A fitted model's guesses for real and hypothetical materials (not simulated directly)

Calculations on Bi2Fe4GaNbBaO13 (No. 11) with ML-r2SCAN+U yield a hole effective mass mp* of 15.4 m_0.
Calculations on MgTa4O11 (P6322) with ML-DFT (r2SCAN) yield a hole effective mass mp* of 3.14 m_0.
With ML-r2SCAN+rVV10, we obtain for Sb2Te2Se (No. 166) a hole effective mass mp* of 0.150 m_0.
With ML-r2SCAN+rVV10, we obtain for C7H12VNO (No. 2) a hole effective mass mp* of 15.6 m_0.
Calculations on Ag5YSr2S6 (No. 52) with ML-r2SCAN+rVV10 yield a hole effective mass mp* of 1.19 m_0.
Calculations on RhZnNa2F7 (No. 74) with ML-DFT (r2SCAN) yield a hole effective mass mp* of 5.9 m_0.
Calculations on C16H20NiO10 (No. 2) with ML-r2SCAN+rVV10 yield a hole effective mass mp* of 8.7 m_0.
Calculations on CrBa2SbO6 (No. 139) with ML-r2SCAN+U yield a hole effective mass mp* of 3.5 m_0.
With ML-DFT (r2SCAN), we obtain for BaIr2Si9 (C2/c) a hole effective mass mp* of 0.37 m_0.
Calculations on HoBa2SbO6 (No. 12) with ML-DFT (r2SCAN) yield a hole effective mass mp* of 2.56 m_0.
Calculations on BaF3 (No. 166) with ML-DFT (r2SCAN) yield a hole effective mass mp* of 6.5 m_0.
With ML-r2SCAN+rVV10, we obtain for ZnGeTeO6 (No. 149) a hole effective mass mp* of 3.2 m_0.
With ML-DFT (r2SCAN), we obtain for PdSr4Se3 (No. 166) a hole effective mass mp* of 0.74 m_0.
With ML-r2SCAN+rVV10, we obtain for C9H12N6OS (No. 2) a hole effective mass mp* of 8.9 m_0.
With ML-DFT (r2SCAN), we obtain for ScAg2InO4 (No. 164) a hole effective mass mp* of 1.80 m_0.
With an ML model of a calculation of effective masses (r2SCAN on HSE06's structure, without spin-orbit coupling), we obtain for Hf6Al5GaN14 (Fm-3m) a ⟨mh*⟩ of 0.76 m_0.